Estimates from a network trained on simulations for materials that may not exist (not simulated directly)

La$_{3}$TlGa$_{6}$W$_{2}$O$_{20}$ (Imma, orthorhombic)
functional: ML-r²SCAN
largest phonon band gap: 26 cm^-1

TiTe$_{6}$As$_{3}$ (Pmmm, orthorhombic)
functional: ML-r²SCAN
largest phonon band gap: 11 cm^-1

CaRu3 (C2)
functional: ML-r²SCAN
largest phonon band gap: 1 cm^-1

Mg3Ag8GeO16F8 (Pnma)
functional: ML-r2SCAN+U
largest phonon band gap: 95 cm^-1

Ba$_{2}$NF (R$\bar{3}$m, rhombohedral)
functional: ML-r²SCAN
largest phonon band gap: 3 cm^-1

HfZrMn$_{2}$GeO$_{9}$ (C2/c, monoclinic)
functional: ML-r2SCAN+U
largest phonon band gap: 11 cm^-1

PtCoP (Pnma)
functional: ML-r²SCAN
largest phonon band gap: 44 cm^-1

LaIr3As2 (P6/mmm)
functional: ML-r²SCAN
largest phonon band gap: 8 cm^-1